F4Nb2O [No. 229] was studied in ML-DFT (r2SCAN), where its Young's modulus equals 103 GPa.

Within ML-DFT (r2SCAN), O5V2(2 0 1) surface [No. 92] is found to have an estimated band gap energy at the crystal face of 1.5 eV.

Li4S8SbY3 [No. 166] was studied in ML-r2SCAN and r2SCAN+rVV10, where its optical birefringence equals 0.31.

Within ML-DFT (r2SCAN), Al6GaO12STe [No. 2] is found to have a mean energy of the longitudinal polar phonons of 76 meV.

Li5O5Ta [No. 100] was studied in ML-hybrid DFT (HSE06), where its optical birefringence equals 0.04.

C4H2O4N2 [No. 14] was studied in ML-r2SCAN+rVV10, where its atomization energy per atom equals 5.2 eV/atom.

Ba3O6Se [No. 148] was studied in ML-hybrid DFT (HSE06), where its optical birefringence equals 0.02.

Within ML-DFT (r2SCAN), Ga2LaLi4 [No. 65] is found to have a bulk modulus B of 36 GPa.

YPt2GaBi [P21/m] was studied in ML-r2SCAN+rVV10, where its density of states at the Fermi energy equals 0.39 per eV per atom.

Within ML-r2SCAN+rVV10, Bi2Mn3S3O18 [R32] is found to have an energy of the lowest non-ferromagnetic order relative to the ferromagnetic state of -5 meV per magnetic atom.

Within ML-DFT (r2SCAN), TiRh5Zn2 [I4/mmm] is found to have a Debye temperature θ_D of 439 K.

Bi2In2Te5 [P-3m1] was studied in ML-r2SCAN+rVV10, where its vibrational Helmholtz energy A_vib at 298 K equals -80 meV atom⁻¹.

Au16IrSc2 [No. 160] was studied in ML-DFT (r2SCAN), where its λ_dip (reflectance) equals 472 nm.

Mg2NbZn [No. 119] was studied in ML-DFT (r2SCAN), where its imaginary part of the dielectric constant due to interband transitions at 1 eV equals 26.

Ca2CuGe2 [No. 187] was studied in ML-DFT (r2SCAN), where its imaginary part of the dielectric constant due to interband transitions at 0.75 eV equals 9.

Within ML-DFT (r2SCAN), Ba5La5Mg4Zn4 [No. 164] is found to have a Fermi-level density of states g(E_F) in the presence of SOC of 0.9 per eV per atom.